Estimates, from a fitted model

Columns: ML-estimated band gap [eV]; ML-estimated thermal conductivity [W/mK]; ML-estimated volume per atom [Å³]; ML-estimated modulus of compression [gigapascals]
CuAl$_{0.71}$Ga$_{0.29}$Te$_2$ 1.68 3.69 27.0 53
CoI$_{1.2}$Cl$_{0.8}$ 3.54 1.73 27.5 17.3
LiIn(ClO$_3$)$_4$ 6.25 1.39 14.63 18.3
B4.222Ge0.2C0.8 1.88 49.2 8.04 209
PdSe1.96O0.04 0.60 10.8 21.2 42.1
NdAgTe$_2$ 1.17 0.89 29.6 46.1
NaBiP2Se6 1.43 0.90 25.9 26.9
K$_2$Ga$_8$Se$_{13}$ 2.66 1.07 26.3 28.8
Gd3AgSnS7 2.28 0.88 21.9 65
AsInLa$_4$S$_9$ 2.26 0.83 24.2 55
Pmn2$_1$ Sr$_3$MoP$_4$ 1.11 2.22 26.0 48.0
Sr$_5$Al$_6$O$_{14}$ 5.97 2.92 14.63 97
K$_3$Sb$_2$Br$_9$ 2.48 0.407 35.9 13.7
Cd$_6$TeS$_5$ 1.94 3.31 26.2 58
IO$_2$SmZn 4.00 2.03 19.81 55
TiRhSb 1.44 14.3 18.61 139
PbSe0.05S0.95 0.45 1.60 26.2 53
Cr$_{0.8}$Sr$_{0.2}$FeO$_3$ 1.33 6.0 10.13 204
Bi$_{0.46}$Sb$_{1.54}$Se$_{2.9}$O$_{0.1}$ 0.93 0.60 26.9 35.5
Pnma GeS$_{0.3}$Se$_{0.7}$ 1.30 1.46 22.1 37.9
Ag$_2$Cd$_{0.96}$Ba$_{0.04}$GeTe$_4$ 0.77 0.71 31.0 41.0
Si$_{0.75}$Ge$_{0.25}$O$_2$ 7.32 4.46 12.77 44.6
Sr$_{0.75}$Ca$_{0.25}$Br$_2$ 6.06 0.80 33.2 25.1
CsDyO$_2$ 4.58 2.01 18.56 86
Cs2SnBr1.18Cl4.82 4.13 0.65 31.9 10.5
TmAgSe$_2$ 1.78 0.91 24.3 57
DyFe₀.₆₁Cr₀.₃₉O₃ 1.89 3.37 11.28 183
Ba$_3$GaSe$_4$Br 2.89 0.71 30.9 34.4
P21/c As2Se2.88S0.12 1.90 1.14 25.8 17.8
Cs2EuCd2P3Se9 2.03 0.71 30.2 22.4
Mn$_{0.91}$Zn$_{0.09}$GeN$_2$ 2.68 13.5 12.03 165
K$_3$Ti$_5$Hg$_2$P$_3$O$_{21}$ 3.39 1.40 13.33 91